Neural-network predictions for real and hypothetical materials (not calculations).

ML-RPBE run on Mn4Al3In2WAu12 in I4/mmm, (110) surface finished: ΔE_S (RPBE) = -1.25 eV